Pd1 Pt4 Ti5 [P4/mmm] by ML-r²SCAN => imaginary part of the interband dielectric function at 0.75 eV 33.7
C15H13SeO [Cc] by ML-r2SCAN+rVV10 => average sound velocity 1.82 km/s
Co1 Cr1 Ge1 Mn1 [F-43m] by ML-r²SCAN => N(E_F) 0.300 per eV per atom
Au3 Ca1 Cu2 [Cmmm] by ML-r²SCAN => E_form (SOC) -0.39 eV/atom
ordered Ba0.5Sr1.5YTaO6 [P4mm] by ML-r2SCAN shifted to the HSE06 gap => zero-frequency electronic refractive index 1.96
fluorite CaF2 (111)/rhombohedral BaNiF6 (10-10) interface by ML-r2SCAN+rVV10 with HSE06 band edges => conduction band offset E_c(CaF2) − E_c(BaNiF6) 5.98 eV
Nb1 Sb2 Y3 [Cmmm] by ML-r²SCAN => stiffness coefficient c44 48.9 GPa
Hf2ZrTaO [P4/mmm] by ML-r²SCAN => visible transmittance T_vis at a film thickness of 10 nm 21.9 %